formula & space group & case & functional & remark & result \\
\hline
Ba₀.₅Sr₀.₅Sn₀.₅Ti₀.₅O₃/PbSnO₃ heterostructure, (001) orientation, at the in-plane lattice constant of CaTiO₃ & - & - & an ML model of a dielectric-dependent hybrid+SOC & this method failed a lab check & hole barrier from the first layer into the second -1.0 eV \\
hexagonal Pt₃Ni₁₂Al & P6̄m2 & - & ML-DFT-r2SCAN & - & plasma frequency 4.6 eV \\
FeAs/ZnSe(001) contact & - & - & ML-r2SCAN with HSE06 band edges & this method failed a lab check & electron barrier 1.3 eV \\
amorphous SiO2/HfO2 with an oxide layer of 50% Al and 50% Bi & - & - & ML-DFT-r2SCAN & a learned potential made the glass; this method failed a lab check; the HfO2 is largely crystalline & threshold shift -0.35 V \\
film of Ba₃Lu on HfSiO₄ & - & - & ML-DFT-r2SCAN & a learned potential made the glass & unrelaxed work of separation 2.8 J/m² \\
Pb(111) coating on BaO(110) (rock salt type) & - & - & ML-r2SCAN+rVV10 with HSE06 band edges & - & electron barrier 0.6 eV \\
BaCa4Se5 & R-3m & - & ML-r2SCAN+rVV10 & - & bulk modulus 51 GPa \\
R-3m KTbS2(10-14) on P4/nmm PbO(001) & - & - & ML-r2SCAN+rVV10 & this method failed a lab check & work of separation 0.3 J/m² \\
trigonal CaZrBr₆ & P3̄1m & - & ML-DFT-HSE06 & - & estimated band gap 3.6 eV \\
orthorhombic MgCu₃ & Pmmn & (021) surface plane & an ML model of the study of adsorption in HSE06+D4 (starting from r2SCAN's structures) & - & adsorption energy of H by HSE06+D4 -0.5 eV \\
Cu(111) coating on Mg-terminated KMgF₃(001) (cubic perovskite type) & - & - & ML-r2SCAN+rVV10 with HSE06 band edges & - & electron barrier 4.9 eV \\
ML PbI₂/Tl(101̄0) & - & - & ML-r2SCAN+rVV10 with HSE06 band edges & this method failed a lab check & electron barrier -0.4 eV \\
amorphous Ge₅₁Se₁₁Si₁₆Te₂₂ & - & - & ML-r2SCAN+D3 & a learned potential made the glass & estimated gap without tail states 1.2 eV \\
trigonal Cu₂Zn₂Ga & P3m1 & - & ML-DFT-r2SCAN & - & bulk modulus 114 GPa \\
triclinic TlMg₂SbO₆ & P1̄ & - & ML-DFT-r2SCAN & - & static dielectric constant 12 \\
SrLaGa3 & Cmcm & (110) surface & ML-DFT-r2SCAN & - & work function 3.2 eV \\